ML-HSE06 with spin–orbit coupling predicts that the interface of InGaAs (In fraction 0.125) with AlGaSb (Al fraction 0.9375) grown on GaAs(001) (remark: this method failed a lab check) has an electron barrier from the first layer into the second of 0.15 eV.
ML-HSE06 with spin–orbit coupling gives the interface of MgSTe (Te fraction 0.25) with SiGe (Ge fraction 0.40625) grown on Al₀.₉₃₇₅Ga₀.₀₆₂₅As(110) (remark: this method failed a lab check) an electron barrier from the first layer into the second of -0.52 eV.